Surrogate-model predictions

According to estimated r²SCAN+rVV10, Pm-3m TaIr3(100) on Pna21 ZnCl2(100) (remark: this method failed a lab check: work of separation) has a work of separation of 1.54 J/m².
At the estimated r²SCAN+rVV10 level, P63/m Ti3Se4(10-10) on R-3m RbDyS2(0001) (remark: this method failed a lab check: work of separation) shows a work of separation of 0.65 J/m².
According to estimated r²SCAN+rVV10, I4/mcm Ta$_{2}$B (211)/Pm$\bar{3}$m NiAl (110) has a work of separation of 4.18 J/m².
At the estimated r²SCAN+rVV10 level, Pbcn Mo2C(101) on F-43m GaSb(110) (remark: this method failed a lab check: work of separation) shows a work of separation of 2.27 J/m².
According to estimated r²SCAN+rVV10, Ca (111) on a TaN-terminated Ta$_{2}$N (11$\bar{2}$1) substrate (remark: this method has passed no lab check, and failed one on pairs that react) has a work of separation of 1.99 J/m².
At the estimated r²SCAN+rVV10 level, Cmcm CrB (111)/P6/mmm FeSn (10$\bar{1}$0) shows a work of separation of 2.78 J/m².
At the estimated r²SCAN+rVV10 level, R$\bar{3}$m PtTe (0001)/I4/mcm CoSn$_{2}$ (110) shows a work of separation of 0.75 J/m².
According to estimated r²SCAN+rVV10, P6$_{3}$/mmc Lu (0001)/P6/mmm LaGa$_{2}$ (10$\bar{1}$2) has a work of separation of 2.4 J/m².
At the estimated r²SCAN+rVV10 level, Pnma Ir3Si4(100) on Pm-3m KMgF3(100) (remark: this method failed a lab check: work of separation) shows a work of separation of 0.48 J/m².
At the estimated r²SCAN+rVV10 level, Pm$\bar{3}$m PdCu$_{3}$ (111)/Fm$\bar{3}$m Ni (100) shows a work of separation of 3.81 J/m².
According to estimated r²SCAN+rVV10, Fm$\bar{3}$m Ca (100)/P6$_{3}$/mmc VP (10$\bar{1}$0) has a work of separation of 1.98 J/m².
According to estimated r²SCAN+rVV10, P6/mmm TiB2(10-11) on F-43m SiC(100) (remark: this method failed a lab check: work of separation) has a work of separation of 5.13 J/m².
According to estimated r²SCAN+rVV10, Cmcm Pd$_{3}$S (001)/I4$_{1}$/amd ZrSiO$_{4}$ (100) (remark: this method failed a lab check: work of separation) has a work of separation of 0.87 J/m².
According to estimated r²SCAN+rVV10, P-3m1 Pr2O3(0001) on P42/mnm ZnF2(110) has a work of separation of 1.44 J/m².
According to estimated r²SCAN+rVV10, C2/m TaAs$_{2}$ (10$\bar{1}$)/P6/mmm HfB$_{2}$ (10$\bar{1}$1) has a work of separation of 1.83 J/m².
According to estimated r²SCAN+rVV10, P6/mmm BaAg$_{5}$ (11$\bar{2}$1)/Pm$\bar{3}$m TbZn (110) has a work of separation of 1.89 J/m².